crystal  space group  system  functional  E_vac − E_VBM [eV]
lithium barium hafnium selenide Li2Ba2HfSe5  C2/m  (11-2)-oriented surface  ML-r2SCAN  4.88
AlTiO3  Pnma  (100) surface  ML-r2SCAN  3.54